Machine-learning estimates, not calculations

ML-r²SCAN+rVV10 run on orthorhombic InSbS3(001) with an orthorhombic SiS2(100) overlayer finished: work of separation = 0.2 J/m²
ML-r²SCAN+rVV10 run on α-B6O(10-11) with a hexagonal Ru(10-10) overlayer (remark: this method failed a lab check: work of separation) finished: work of separation = 3.9 J/m²